Within ML-r2SCAN+rVV10 with HSE06 band edges, ML ZrNCl in contact with NiSi$_2$(110) (remark: this method failed a lab check) is found to have an n-type Schottky barrier of 0.27 eV. Within ML-r2SCAN+rVV10 with HSE06 band edges, Cl$_\text{O}$ in BiCuO$_2$ (bismuth copper oxide) (space group P2$_1$/m, monoclinic) (in the growth that favours it most) (remark: further charges may be stable) is found to have an energy of defect formation with the Fermi level at the gap centre of 1.68 eV. Within ML-r2SCAN+rVV10, amorphous Ga21Te73Se6 (remark: a learned potential made the glass) is found to have a Young's modulus (Y) of 22.1 GPa. Within ML-r2SCAN+rVV10 with HSE06 band edges, Fm-3m CaO(100) on R-3c LaAlO3(11-20) is found to have a valence-band edge of CaO above that of LaAlO$_3$ of 1.31 eV. Within ML-DFT (r2SCAN), Y$_2$Ti$_2$InGaNi$_4$(01-12) (space group R32, rhombohedral) is found to have a DFT-r2SCAN adsorption energy of atomic fluorine of -2.72 eV. The (201) surface of TlHO (space group P4/nmm) (from the bulk band edges) was studied in ML-hybrid DFT (HSE06), where its E$_{vac}$ − E$_{VBM}$ equals 5.12 eV. gamma-lead tetragermanate was studied in ML-hybrid DFT (HSE06), where its predicted band gap equals 5.24 eV. Within ML-r2SCAN with HSE06's shift, glassy Hf$_{0.52}$Si$_{0.27}$Zr$_{0.21}$O$_x$ (remark: a learned potential made the glass; this method failed a lab check) is found to have a predicted Tauc gap of 5.51 eV. Within ML-r2SCAN+rVV10 with HSE06 band edges, the tetragonal YSi$_2$(101)/ZnCN$_2$(110) interface (remark: this method failed a lab check) is found to have an n-type Schottky barrier of 2.23 eV. Within ML-r2SCAN+rVV10, HgAsP (space group C2221) is found to have a formation energy of 0.08 eV per atom. Within ML-r2SCAN+rVV10, glassy Hf$_{0.88}$B$_{0.12}$O$_{1.94}$ (remark: a learned potential made the glass) is found to have a per-atom formation energy of -3.61 eV per atom. Within ML-DFT (r2SCAN), intermetallic Sc$_6$InSn(221) (space group P4/mmm, tetragonal) is found to have a WF of 3.51 eV. Within ML-hybrid DFT (HSE06), Sr$_4$CrTaO$_8$ (strontium chromium tantalum oxide) (space group Cmmm, orthorhombic) is found to have a static dielectric constant ε$_0$ of 19.9. Within ML-DFT (r2SCAN), intermetallic Mg$_2$LaAl$_3$ (space group P6$_3$/mmc, hexagonal) is found to have a ħω_p of 3.85 eV. Within ML-r2SCAN+U, with HSE06's ε∞, nickel(II) titanate (space group Pnma, orthorhombic) is found to have a static dielectric constant ε$_0$ of 44.8. Rh$_2$S$_2$IBr(010) (space group Cm, monoclinic) was studied in ML-r2SCAN+rVV10, where its surface energy equals 0.89 J/m². Within an ML model of a learned potential, amorphous As53Sr47 oxynitride with 40% N is found to have a specific mass of 4.30 g/cm^3. ML Bi$_2$Se$_3$ in contact with graphite was studied in ML-r2SCAN+rVV10, where its unrelaxed W$_{sep}$ equals 0.27 J/m². glassy Se$_{0.55}$As$_{0.18}$Sb$_{0.16}$Ge$_{0.11}$ was studied in ML-r2SCAN+rVV10 (remark: a learned potential made the glass), where its gravimetric density equals 4.69 g/cm^3. Within ML-HSE06+D3, Ag2PbGaSe2 (space group Cmc21) is found to have a formation energy of -0.26 eV per atom. Within ML-DFT (r2SCAN), the (110) surface of Y2Ir5P2 (space group P4/mmm) is found to have a surface energy of 1.82 J/m². Interstitial O in Ba4Pt3O10 (space group Fmm2) was studied in an ML model of the study of a defect (r2SCAN, against HSE06's band edges) (remark: further charges may be stable), where its defect formation energy at mid-gap under the most favorable growth conditions equals 1.30 eV. Sb$_2$OSe$_2$ (space group C2/m, monoclinic) was studied in ML-hybrid DFT (HSE06), where its predicted band gap equals 1.41 eV. amorphous Sb16Ge30Ga13Te41 was studied in ML-r2SCAN+D3 (remark: a learned potential made the glass), where its ΔE$_{form}$ equals -0.03 eV per atom.